Machine-learning estimates, not calculations

At the estimated HSE06 level, Ga on W's site next to Ti on W's site in tungstenite (WS2) [P63/mmc] (remark: shallow levels aren't counted) shows a 0/-1 level relative to the VBM of 0.15 eV.
At the ML-estimated HSE06 level, Cu on the Zn site paired with interstitial Fe in wurtzite ZnO [P63mc] (remark: shallow levels aren't counted) shows a thermodynamic charge transition level (+3/+2) from the valence band of 0.36 eV.
At the ML-predicted HSE06 level, the Si_Zr substitutional defect immediately neighbouring a single Cl interstitial in monoclinic ZrO2 (remark: shallow levels aren't counted) shows a transition level above valence band (+2/+1) of 0.6 eV.
At the ML-estimated HSE06 level, substitutional Cl on the N site adjacent to a single Ga interstitial in wurtzite GaN (remark: shallow levels aren't counted) shows a thermodynamic +5/+3 level above the valence band of 1.35 eV.